# Predictions of a model fitted to DFT for real and hypothetical materials (not calculations)

With ML-PBEsol, we obtain for Y3TaMn3Co9B4 (P6/mmm) an electrical resistivity at 300 K of 65 micro-ohm cm.

Calculations on Ca<sub>3</sub>Ge<sub>7</sub>Ru<sub>5</sub> (R-3m, #166) with ML-PBEsol yield an electrical resistivity at 300 K of 108 micro-ohm cm.